Rough figures, taken from calculations and perturbed at random

ZnS, Co(i), q = +2, zinc-blende, unpaired electrons: 3
functional: approximate r2SCAN
energy barrier for diffusion (excluding formation) (in all three dimensions): 1.2 eV

wurtzite AlN, Y at a site normally held by Al in the first coordination shell of Ga on the Al sublattice
functional: approximate HSE06
remark: at or just beyond a band edge in HSE06
ε(0/-1) referenced to the valence band edge: 6.15 eV

h-BN [P63/mmc], complex of substitutional N on the B sublattice and a H atom at an interstitial site
functional: approximate HSE06
remark: N_B(+2) may not be converged
binding energy when E_F lies at the valence band's top: -0.85 eV

diamond cubic Si, zinc replacing a silicon atom beside boron in place of one silicon atom
functional: approximate HSE06
charge-conserving binding energy for B_Si(-1) + Zn_Si(+1) → B_Si–Zn_Si(0): 0.71 eV

Y2O3, Sb in interstitial configuration carrying total charge -1, bixbyite
functional: approximate r2SCAN
energy barrier for diffusion (excluding formation) (in all three dimensions): 1.95 eV

HfZrO4 [Pc], vacancy of O next to a vacancy of Zr, an ordered alloy
functional: approximate HSE06
remark: the host may rearrange around v_O–v_Zr(0); v_Zr can rearrange into a lower defect
binding energy of the 0 complex: 1.79 eV

monoclinic HfO2, Al on Hf's site next to S on O's site
functional: approximate HSE06
remark: Al_Hf–S_O(+7) has rearranged away from the named sites; the host may rearrange around Al_Hf–S_O(+7); Al_Hf–S_O(+7) may not be converged; the host may rearrange around Al_Hf(+1); the host may rearrange around S_O(+6); S_O(+6) may not be converged; a level of Al_Hf–S_O may be missing
binding energy (positive if they attract) (Al_Hf(+1) + S_O(+6) → Al_Hf–S_O(+7)): 3.95 eV

4H-SiC, Ge on Si's site next to interstitial C
functional: approximate HSE06
ε(0/-1) above the valence band maximum: 1.79 eV

rutile GeO2 [P42/mnm], N-on-O substitution and one N atom in place of a host O atom side by side
functional: approximate HSE06
binding energy (positive if they attract) (N_O(0) + N_O(0) → N_O–N_O(0)): -0.14 eV

hexagonal La2O3 [P-3m1], N_O-N_O complex
functional: approximate HSE06
remark: the host may rearrange around N_O(+2); a level of N_O–N_O may be missing
energy lowering upon pairing, N_O(0) + N_O(+2) → N_O–N_O(+2): 3.35 eV

In2O3, vacancy-assisted B on In sites (with V_In), q = -3, bixbyite
functional: approximate HSE06
kinetic barrier to long-range diffusion (in all three dimensions): 2.05 eV

β-Ga2O3, H_i interstitial beside a vacant Ga site
functional: approximate HSE06
remark: v_Ga–H_i can rearrange into a lower defect; the host may rearrange around v_Ga(-2); v_Ga can rearrange into a lower defect
binding energy when E_F lies at mid-gap: 2.31 eV

wurtzite GaN [P63mc], nearest-neighbour pair of O at a site normally held by N and a single C atom replacing Ga
functional: approximate HSE06
binding energy (positive if they attract) (between neutral defects): 1.34 eV

monoclinic ZrO2, Al on Zr's site
functional: approximate HSE06
remark: the host may rearrange around Al_Zr(+1)
energy of the +1/0 transition above the valence band top: 0.49 eV

alpha-quartz SiO2 [P3221], C on O's site next to interstitial Li
functional: approximate HSE06
remark: the host may rearrange around C_O–Li_i(+3); C_O–Li_i(+3) may not be converged; C_O–Li_i(+1) is lower with its parts further apart
+3/+1 thermodynamic level (from VBM): 0.8 eV

zinc-blende GaAs, complex of Sn on the Ga sublattice and the Mg_Ga substitutional defect at nearest-neighbour separation
functional: approximate HSE06
E_B (neutral): 1.66 eV

zinc-blende AlAs, Si at a site normally held by Al next to the Te-on-As substitution
functional: approximate HSE06
binding energy associated with Si_Al(+1) + Te_As(+1) + 2 e⁻ → Si_Al–Te_As(0): 1.28 eV

cuprite Cu2O, substitutional N on the O site and N occupying one O site on neighbouring sites
functional: approximate HSE06
E(+1/0) − E_VBM: -0.14 eV

zinc-blende SiGe, substitutional As on the Si sublattice next to substitutional C on the Si sublattice, an ordered alloy
functional: approximate HSE06
remark: As_Si–C_Si(+1) can rearrange into a lower defect; C_Si(0) can rearrange into a lower defect
binding energy when E_F lies at the valence band's top: 0.03 eV

rhombohedral LaAlO3, first-neighbour pair formed by substitutional Hf on the Al site and the N-on-O substitution
functional: approximate HSE06
remark: Hf_Al–N_O(+4) has rearranged away from the named sites; Hf_Al–N_O(+4) may not be converged
binding energy associated with Hf_Al(+1) + N_O(+3) → Hf_Al–N_O(+4): -0.59 eV

germanium, Si_Ge substitution beside B in place of one Ge atom
functional: approximate HSE06
binding energy (positive if they attract) (Fermi level at the valence band's top): 0.03 eV

ZnSe, Pd in interstitial configuration in charge state 0, zinc-blende
functional: approximate r2SCAN
remark: The lowest form's or the saddle's largest moves, in the smaller cell and then in HSE06, add up to over 0.8 Å, so HSE06's value is less sure
migration enthalpy (in all three dimensions): 0.43 eV

α-Al2O3, fluorine at an oxygen site beside carbon on the oxygen site
functional: approximate HSE06
defect-pair binding energy for C_O(-1) + F_O(+1) → C_O–F_O(0): 0.96 eV

rock-salt MgO, In_int with charge +3
functional: approximate r2SCAN
remark: In r2SCAN a form with the displaced host atom further from the guest, or the host further rearranged, lies up to 0.9 eV below the lowest compact form
activation energy for migration (in all three dimensions): 1.77 eV